ML estimates for possibly hypothetical materials

InTi3N5 in Cmcm | ML-r²SCAN (remark: without LO-TO splitting) | top optical phonon: 774 cm⁻¹
W2MoS6 in Cmcm | ML-r2SCAN+rVV10 (remark: without LO-TO splitting) | top optical phonon: 468 cm⁻¹
AgPd(LiF4)F2 in P1 | ML-r²SCAN (remark: without LO-TO splitting) | top optical phonon: 574 cm⁻¹
NaInTe2 in I4/mcm | ML-r2SCAN+rVV10 (remark: without LO-TO splitting) | top optical phonon: 194 cm⁻¹
Sr12Se7SO4 in I4/mmm | ML-r2SCAN+rVV10 (remark: without LO-TO splitting) | top optical phonon: 401 cm⁻¹
GdAlO3 (gadolinium aluminate) in R-3c | ML-r2SCAN+rVV10 (remark: without LO-TO splitting) | top optical phonon: 774 cm⁻¹
Sr2Sb2O7 (strontium pyroantimonate) in P-1 | ML-HSE06 (remark: without LO-TO splitting) | top optical phonon: 802 cm⁻¹
VCu2Ag4P3O14 in Pc | ML-r²SCAN (remark: without LO-TO splitting) | top optical phonon: 1116 cm⁻¹